Surrogate-model predictions

| Formula | Functional | Remark | Work of separation [J/m²] |
|---|---|---|---|
| Fm-3m ScSb(100) on P6/mmm HfB2(0001) | surrogate r2SCAN+rVV10 | - | 2.93 |
| P-3m1 BaMg$_{2}$Sb$_{2}$(0001)/P6$_{3}$mc MgTe(11-20) stack | surrogate r2SCAN+rVV10 | - | 0.43 |
| Pm-3m YPd3(100) on F-43m InP(110) | surrogate r2SCAN+rVV10 | this method failed a lab check: work of separation | 2.41 |
| P4/mmm MnGa(001) on Fm-3m NiSi2(111) | surrogate r2SCAN+rVV10 | - | 3.16 |
| P4/nmm PrOI(001) on P-4m2 AlInP2(112) [zincblende (110)] | surrogate r2SCAN+rVV10 | - | 0.22 |
| Cmcm Sr3Sn2O7(100) on R-3m NaErS2(10-14) | surrogate r2SCAN+rVV10 | - | 1.16 |
| I4/mcm Ta$_{2}$Ni(101)/Pm-3m TiRe(111) stack | surrogate r2SCAN+rVV10 | - | 6.12 |
| Be(0001) on Bi2O3(−101) (bismite structure) | surrogate r2SCAN+rVV10 | this method failed a lab check: a work of adhesion's change between two substrates | 1.53 |
| Pm-3m Ni$_{3}$Si(111)/I4$_{1}$md NbP(001) stack | surrogate r2SCAN+rVV10 | - | 4.42 |
| I-42d CdGeAs$_{2}$(110)/P-3m1 CaMg$_{2}$N$_{2}$(10-11) stack | surrogate r2SCAN+rVV10 | - | 0.61 |
| Fd-3m LuRh$_{2}$(111)/Cmc2$_{1}$ Al$_{4}$CO$_{4}$(110) stack | surrogate r2SCAN+rVV10 | this method failed a lab check: work of separation | 2.21 |
| Pm-3m ZrIr3(100) on P4/mmm TiAl(101) | surrogate r2SCAN+rVV10 | - | 5.75 |
| Fm-3m Pd(100)/Fm-3m TiC(100) stack | surrogate r2SCAN+rVV10 | - | 3.03 |
| C2/c Pd$_{5}$B$_{2}$(201)/Pm-3m AuZn(100) stack | surrogate r2SCAN+rVV10 | - | 3.21 |
| rutile-structured OsO$_{2}$(110)–Rh(001) interface | surrogate r2SCAN+rVV10 | this method has passed no lab check, and failed one on pairs that react | 2.64 |
| Pm-3m ThRh$_{3}$(100)/I4$_{1}$/a BaMoO$_{4}$(001) stack | surrogate r2SCAN+rVV10 | this method failed a lab check: work of separation | 1.18 |